Surrogate-model predictions:

crystal; symmetry; theory; result
Pb2OI2; I212121; ML-r²SCAN, quasi-harmonic to first order; mean linear thermal expansion coefficient at 300 K from r2SCAN 21.5 ppm/K
Y6TePb6O23; Pmmm; ML-r²SCAN, quasi-harmonic to first order; mean linear thermal expansion coefficient at 300 K from r2SCAN 7.7 ppm/K
CaTiAs; P4/nmm; ML-r2SCAN; direction-averaged coefficient of linear thermal expansion (CLTE) at 300 K 11.9 ppm/K
CaMn9V3O20; P-1; ML-r²SCAN, quasi-harmonic to first order; mean linear thermal expansion coefficient at 300 K from r2SCAN 7.6 ppm/K
Ta7Mo; P-1; ML-r2SCAN; direction-averaged coefficient of linear thermal expansion (CLTE) at 300 K 6.2 ppm/K
MgRh3In3; R-3m; ML-r²SCAN, quasi-harmonic to first order; mean linear thermal expansion coefficient at 300 K from r2SCAN 11.6 ppm/K
BaSr2Hg3As3; P42nm; ML-r2SCAN; direction-averaged coefficient of linear thermal expansion (CLTE) at 300 K 18.1 ppm/K
ScZr3Co8; R3m; ML-r²SCAN, quasi-harmonic to first order; mean linear thermal expansion coefficient at 300 K from r2SCAN 9.9 ppm/K
Zr8Co9Cu8Si3; P-6c2; ML-r²SCAN, quasi-harmonic to first order; mean linear thermal expansion coefficient at 300 K from r2SCAN 10.3 ppm/K
Ca5Ag2; C2/c; ML-r²SCAN, quasi-harmonic to first order; mean linear thermal expansion coefficient at 300 K from r2SCAN 17.9 ppm/K
Ac3VO7; P63; ML-r2SCAN; direction-averaged coefficient of linear thermal expansion (CLTE) at 300 K 8.4 ppm/K
B13As2; R-3m; ML-r2SCAN; direction-averaged coefficient of linear thermal expansion (CLTE) at 300 K 3.0 ppm/K
La5Lu5Zn2Ge4; Fmmm; ML-r2SCAN; direction-averaged coefficient of linear thermal expansion (CLTE) at 300 K 11.6 ppm/K
Sc3ZrBi2; P-4m2; ML-r²SCAN+rVV10, quasi-harmonic to first order; mean linear thermal expansion coefficient at 300 K from r2SCAN 10.8 ppm/K
Ce2Y; P6/mmm; ML-r2SCAN; direction-averaged coefficient of linear thermal expansion (CLTE) at 300 K 11.0 ppm/K
Nb12InPbSi4Mg6; P-6; ML-r²SCAN, quasi-harmonic to first order; mean linear thermal expansion coefficient at 300 K from r2SCAN 8.6 ppm/K